Within an ML model of a dielectric-dependent hybrid+SOC, LaAl0.75Lu0.25O3/CaSnO3 on SrTiO3(001) (remark: this method failed a lab check) is found to have a ΔE<sub>v</sub> (LaAl<sub>0.75</sub>Lu<sub>0.25</sub>O<sub>3</sub> relative to CaSnO<sub>3</sub>) of 1.04 eV.
Within an ML model of a dielectric-dependent hybrid+SOC, a KNb<sub>0.5</sub>Ta<sub>0.5</sub>O<sub>3</sub>/Ag<sub>0.5</sub>Na<sub>0.5</sub>TaO<sub>3</sub> heterostructure on a (001) Ba<sub>0.5</sub>Ca<sub>0.5</sub>HfO<sub>3</sub> substrate (remark: this method failed a lab check) is found to have a ΔE<sub>v</sub> (KTa<sub>0.5</sub>Nb<sub>0.5</sub>O<sub>3</sub> relative to Na<sub>0.5</sub>Ag<sub>0.5</sub>TaO<sub>3</sub>) of -0.17 eV.
Within an ML model of a dielectric-dependent hybrid+SOC, a Sr<sub>0.5</sub>Pb<sub>0.5</sub>Ti<sub>0.75</sub>Ge<sub>0.25</sub>O<sub>3</sub>/potassium tantalate heterostructure on a (001) La<sub>0.5</sub>Bi<sub>0.5</sub>Al<sub>0.75</sub>Sc<sub>0.25</sub>O<sub>3</sub> substrate (remark: this method failed a lab check) is found to have a ΔE<sub>v</sub> (Sr<sub>0.5</sub>Pb<sub>0.5</sub>Ti<sub>0.75</sub>Ge<sub>0.25</sub>O<sub>3</sub> relative to KTaO<sub>3</sub>) of 1.39 eV.
Within an ML model of a dielectric-dependent hybrid+SOC, a SrTi<sub>0.75</sub>Sn<sub>0.25</sub>O<sub>3</sub>/strontium titanate heterostructure on a (001) BaTiO<sub>3</sub> substrate (remark: this method failed a lab check) is found to have a ΔE<sub>v</sub> (SrSn<sub>0.25</sub>Ti<sub>0.75</sub>O<sub>3</sub> relative to SrTiO<sub>3</sub>) of -0.27 eV.
a barium titanate/yttrium indium oxide heterostructure on a (001) SrTiO<sub>3</sub> substrate was studied in an ML model of a dielectric-dependent hybrid+SOC (remark: this method failed a lab check), where its ΔE<sub>v</sub> (BaTiO<sub>3</sub> relative to YInO<sub>3</sub>) equals 0.19 eV.
BiScO3/CaTiO3 on KNbO3(001) was studied in an ML model of a dielectric-dependent hybrid+SOC (remark: this method failed a lab check), where its ΔE<sub>v</sub> (BiScO<sub>3</sub> relative to CaTiO<sub>3</sub>) equals 0.72 eV.
a β-AlGaO<sub>3</sub>/β-In<sub>0.5</sub>Al<sub>1.5</sub>O<sub>3</sub> heterostructure on a (010) β-Al<sub>0.75</sub>In<sub>0.25</sub>GaO<sub>3</sub> substrate was studied in an ML model of a dielectric-dependent hybrid+SOC (remark: this method failed a lab check), where its ΔE<sub>v</sub> (β-AlGaO<sub>3</sub> relative to β-Al<sub>1.5</sub>In<sub>0.5</sub>O<sub>3</sub>) equals 0.25 eV.
Within an ML model of a dielectric-dependent hybrid+SOC, a β-Al<sub>1.25</sub>In<sub>0.5</sub>Ga<sub>0.25</sub>O<sub>3</sub>/β-Ga<sub>2</sub>O<sub>3</sub> heterostructure on a (−201) β-Al<sub>0.5</sub>In<sub>0.5</sub>GaO<sub>3</sub> substrate (remark: this method failed a lab check) is found to have a ΔE<sub>v</sub> (β-Al<sub>1.25</sub>In<sub>0.5</sub>Ga<sub>0.25</sub>O<sub>3</sub> relative to β-Ga<sub>2</sub>O<sub>3</sub>) of -0.04 eV.
a β-In<sub>0.5</sub>Al<sub>0.5</sub>GaO<sub>3</sub>/β-Al<sub>1.5</sub>In<sub>0.25</sub>Ga<sub>0.25</sub>O<sub>3</sub> heterostructure on a (−201) β-Al<sub>0.25</sub>Ga<sub>1.75</sub>O<sub>3</sub> substrate was studied in an ML model of a dielectric-dependent hybrid+SOC (remark: this method failed a lab check), where its ΔE<sub>v</sub> (β-Al<sub>0.5</sub>In<sub>0.5</sub>GaO<sub>3</sub> relative to β-Al<sub>1.5</sub>In<sub>0.25</sub>Ga<sub>0.25</sub>O<sub>3</sub>) equals 0.62 eV.
a KSb<sub>0.25</sub>Ta<sub>0.75</sub>O<sub>3</sub>/BaGe<sub>0.25</sub>Hf<sub>0.75</sub>O<sub>3</sub> heterostructure on a (001) SrTiO<sub>3</sub> substrate was studied in an ML model of a dielectric-dependent hybrid+SOC (remark: this method failed a lab check), where its ΔE<sub>v</sub> (KTa<sub>0.75</sub>Sb<sub>0.25</sub>O<sub>3</sub> relative to BaHf<sub>0.75</sub>Ge<sub>0.25</sub>O<sub>3</sub>) equals -0.35 eV.
an Y<sub>0.5</sub>La<sub>0.5</sub>GaO<sub>3</sub>/sodium niobate heterostructure on a (001) KNbO<sub>3</sub> substrate was studied in an ML model of a dielectric-dependent hybrid+SOC (remark: this method failed a lab check), where its ΔE<sub>v</sub> (La<sub>0.5</sub>Y<sub>0.5</sub>GaO<sub>3</sub> relative to NaNbO<sub>3</sub>) equals -0.19 eV.
Within an ML model of a dielectric-dependent hybrid+SOC, AgNbO3/KTa0.25Sb0.75O3 on SrTiO3(001) (remark: this method failed a lab check) is found to have a ΔE<sub>v</sub> (AgNbO<sub>3</sub> relative to KTa<sub>0.25</sub>Sb<sub>0.75</sub>O<sub>3</sub>) of 1.44 eV.
Within an ML model of a dielectric-dependent hybrid+SOC, a β-Ga<sub>1.5</sub>Al<sub>0.5</sub>O<sub>3</sub>/β-Al<sub>0.75</sub>In<sub>0.5</sub>Ga<sub>0.75</sub>O<sub>3</sub> heterostructure on a (−201) β-Al<sub>0.75</sub>Ga<sub>1.25</sub>O<sub>3</sub> substrate (remark: this method failed a lab check) is found to have a ΔE<sub>v</sub> (β-Al<sub>0.5</sub>Ga<sub>1.5</sub>O<sub>3</sub> relative to β-Al<sub>0.75</sub>In<sub>0.5</sub>Ga<sub>0.75</sub>O<sub>3</sub>) of -0.40 eV.
a NaSb<sub>0.75</sub>Ta<sub>0.25</sub>O<sub>3</sub>/potassium niobate heterostructure on a (001) SrTiO<sub>3</sub> substrate was studied in an ML model of a dielectric-dependent hybrid+SOC (remark: this method failed a lab check), where its ΔE<sub>v</sub> (NaTa<sub>0.25</sub>Sb<sub>0.75</sub>O<sub>3</sub> relative to KNbO<sub>3</sub>) equals -0.66 eV.
a β-Ga<sub>1.5</sub>In<sub>0.5</sub>O<sub>3</sub>/β-In<sub>0.25</sub>Al<sub>0.75</sub>GaO<sub>3</sub> heterostructure on a (001) β-Ga<sub>2</sub>O<sub>3</sub> substrate was studied in an ML model of a dielectric-dependent hybrid+SOC (remark: this method failed a lab check), where its ΔE<sub>v</sub> (β-In<sub>0.5</sub>Ga<sub>1.5</sub>O<sub>3</sub> relative to β-Al<sub>0.75</sub>In<sub>0.25</sub>GaO<sub>3</sub>) equals 0.15 eV.
a β-Al<sub>0.25</sub>In<sub>0.25</sub>Lu<sub>1.5</sub>O<sub>3</sub>/β-Ga<sub>1.5</sub>Al<sub>0.5</sub>O<sub>3</sub> heterostructure on a (010) β-Ga<sub>2</sub>O<sub>3</sub> substrate was studied in an ML model of a dielectric-dependent hybrid+SOC (remark: this method failed a lab check), where its ΔE<sub>v</sub> (β-Al<sub>0.25</sub>In<sub>0.25</sub>Lu<sub>1.5</sub>O<sub>3</sub> relative to β-Al<sub>0.5</sub>Ga<sub>1.5</sub>O<sub>3</sub>) equals 0.56 eV.
β-Al0.25In0.25Ga1.5O3/β-Al0.5In0.5GaO3 on β-Al0.25Ga1.75O3(−201) was studied in an ML model of a dielectric-dependent hybrid+SOC (remark: this method failed a lab check), where its ΔE<sub>v</sub> (β-Al<sub>0.25</sub>In<sub>0.25</sub>Ga<sub>1.5</sub>O<sub>3</sub> relative to β-Al<sub>0.5</sub>In<sub>0.5</sub>GaO<sub>3</sub>) equals -0.29 eV.
KNbO3/SrZr0.25Hf0.75O3 on SrZr0.25Hf0.75O3(001) was studied in an ML model of a dielectric-dependent hybrid+SOC (remark: this method failed a lab check), where its ΔE<sub>v</sub> (KNbO<sub>3</sub> relative to SrZr<sub>0.25</sub>Hf<sub>0.75</sub>O<sub>3</sub>) equals 0.77 eV.
Within an ML model of a dielectric-dependent hybrid+SOC, β-Al0.25In0.25Ga1.5O3/β-AlGaO3 on β-AlGaO3(001) (remark: this method failed a lab check) is found to have a ΔE<sub>v</sub> (β-Al<sub>0.25</sub>In<sub>0.25</sub>Ga<sub>1.5</sub>O<sub>3</sub> relative to β-AlGaO<sub>3</sub>) of 0.19 eV.
Within an ML model of a dielectric-dependent hybrid+SOC, AgTaO3/K0.5Na0.5Ta0.75Nb0.25O3 on KTaO3(001) (remark: this method failed a lab check) is found to have a ΔE<sub>v</sub> (AgTaO<sub>3</sub> relative to K<sub>0.5</sub>Na<sub>0.5</sub>Ta<sub>0.75</sub>Nb<sub>0.25</sub>O<sub>3</sub>) of 0.55 eV.
Within an ML model of a dielectric-dependent hybrid+SOC, a lead metastannate/Sr<sub>0.5</sub>Ba<sub>0.5</sub>TiO<sub>3</sub> heterostructure on a (001) La<sub>0.5</sub>Y<sub>0.5</sub>ScO<sub>3</sub> substrate (remark: this method failed a lab check) is found to have a ΔE<sub>v</sub> (PbSnO<sub>3</sub> relative to Ba<sub>0.5</sub>Sr<sub>0.5</sub>TiO<sub>3</sub>) of 0.21 eV.
β-Al1.5In0.5O3/β-Al1.5Ga0.5O3 on β-Al1.25Ga0.75O3(001) was studied in an ML model of a dielectric-dependent hybrid+SOC (remark: this method failed a lab check), where its ΔE<sub>v</sub> (β-Al<sub>1.5</sub>In<sub>0.5</sub>O<sub>3</sub> relative to β-Al<sub>1.5</sub>Ga<sub>0.5</sub>O<sub>3</sub>) equals 0.17 eV.
a potassium tantalate/NaSb<sub>0.25</sub>Nb<sub>0.75</sub>O<sub>3</sub> heterostructure on a (001) Sr<sub>0.5</sub>Pb<sub>0.5</sub>TiO<sub>3</sub> substrate was studied in an ML model of a dielectric-dependent hybrid+SOC (remark: this method failed a lab check), where its ΔE<sub>v</sub> (KTaO<sub>3</sub> relative to NaNb<sub>0.75</sub>Sb<sub>0.25</sub>O<sub>3</sub>) equals 0.03 eV.
a β-In<sub>0.25</sub>Al<sub>0.75</sub>GaO<sub>3</sub>/β-In<sub>0.5</sub>Al<sub>1.5</sub>O<sub>3</sub> heterostructure on a (010) β-Ga<sub>2</sub>O<sub>3</sub> substrate was studied in an ML model of a dielectric-dependent hybrid+SOC (remark: this method failed a lab check), where its ΔE<sub>v</sub> (β-Al<sub>0.75</sub>In<sub>0.25</sub>GaO<sub>3</sub> relative to β-Al<sub>1.5</sub>In<sub>0.5</sub>O<sub>3</sub>) equals 0.25 eV.
Within an ML model of a dielectric-dependent hybrid+SOC, a β-Al<sub>0.25</sub>In<sub>0.25</sub>Ga<sub>1.5</sub>O<sub>3</sub>/β-Ga<sub>0.75</sub>Al<sub>1.25</sub>O<sub>3</sub> heterostructure on a (001) β-AlGaO<sub>3</sub> substrate (remark: this method failed a lab check) is found to have a ΔE<sub>v</sub> (β-Al<sub>0.25</sub>In<sub>0.25</sub>Ga<sub>1.5</sub>O<sub>3</sub> relative to β-Al<sub>1.25</sub>Ga<sub>0.75</sub>O<sub>3</sub>) of 0.28 eV.
a barium stannate/potassium niobate heterostructure on a (001) KTa<sub>0.5</sub>Nb<sub>0.5</sub>O<sub>3</sub> substrate was studied in an ML model of a dielectric-dependent hybrid+SOC (remark: this method failed a lab check), where its ΔE<sub>v</sub> (BaSnO<sub>3</sub> relative to KNbO<sub>3</sub>) equals -0.53 eV.
a lanthanum scandate/strontium hafnate heterostructure on a (001) Sr<sub>0.5</sub>Pb<sub>0.5</sub>ZrO<sub>3</sub> substrate was studied in an ML model of a dielectric-dependent hybrid+SOC (remark: this method failed a lab check), where its ΔE<sub>v</sub> (LaScO<sub>3</sub> relative to SrHfO<sub>3</sub>) equals 0.54 eV.
Within an ML model of a dielectric-dependent hybrid+SOC, a β-Ga<sub>2</sub>O<sub>3</sub>/β-Al<sub>0.75</sub>In<sub>0.5</sub>Ga<sub>0.75</sub>O<sub>3</sub> heterostructure on a (010) β-AlGaO<sub>3</sub> substrate (remark: this method failed a lab check) is found to have a ΔE<sub>v</sub> (β-Ga<sub>2</sub>O<sub>3</sub> relative to β-Al<sub>0.75</sub>In<sub>0.5</sub>Ga<sub>0.75</sub>O<sub>3</sub>) of -0.12 eV.
Within an ML model of a dielectric-dependent hybrid+SOC, a BiIn<sub>0.25</sub>Sc<sub>0.75</sub>O<sub>3</sub>/YLu<sub>0.5</sub>Al<sub>0.5</sub>O<sub>3</sub> heterostructure on a (001) PbSnO<sub>3</sub> substrate (remark: this method failed a lab check) is found to have a ΔE<sub>v</sub> (BiSc<sub>0.75</sub>In<sub>0.25</sub>O<sub>3</sub> relative to YAl<sub>0.5</sub>Lu<sub>0.5</sub>O<sub>3</sub>) of 0.57 eV.
La0.5Bi0.5InO3/Ba0.5Ca0.5SnO3 on Ba0.5Sr0.5Sn0.25Ge0.75O3(001) was studied in an ML model of a dielectric-dependent hybrid+SOC (remark: this method failed a lab check), where its ΔE<sub>v</sub> (La<sub>0.5</sub>Bi<sub>0.5</sub>InO<sub>3</sub> relative to Ba<sub>0.5</sub>Ca<sub>0.5</sub>SnO<sub>3</sub>) equals 1.68 eV.
a LaSc<sub>0.5</sub>Al<sub>0.5</sub>O<sub>3</sub>/potassium tantalate heterostructure on a (001) KTaO<sub>3</sub> substrate was studied in an ML model of a dielectric-dependent hybrid+SOC (remark: this method failed a lab check), where its ΔE<sub>v</sub> (LaAl<sub>0.5</sub>Sc<sub>0.5</sub>O<sub>3</sub> relative to KTaO<sub>3</sub>) equals 0.05 eV.
a potassium niobate/LaY<sub>0.25</sub>Al<sub>0.75</sub>O<sub>3</sub> heterostructure on a (001) PrScO<sub>3</sub> substrate was studied in an ML model of a dielectric-dependent hybrid+SOC (remark: this method failed a lab check), where its ΔE<sub>v</sub> (KNbO<sub>3</sub> relative to LaAl<sub>0.75</sub>Y<sub>0.25</sub>O<sub>3</sub>) equals 0.19 eV.